Formula	Symmetry	Functional	Hole mass [m_e]
rhombohedral Lu3O3Te	R-3	ML-DFT (r2SCAN)	2.10